Surrogate-model predictions

ML-estimated HSE06 run on monoclinic HfO2, complex of W on the Hf sublattice and the P_O substitutional defect at nearest-neighbour separation (remark: shallow levels aren't counted) finished: transition level below conduction band (-2/-3) = 0.09 eV
surrogate HSE06 run on wurtzite GaN, O_i defect as a nearest neighbour of the C_Ga substitutional defect (remark: shallow levels aren't counted) finished: E_C − ε(+3/+2) = 3.09 eV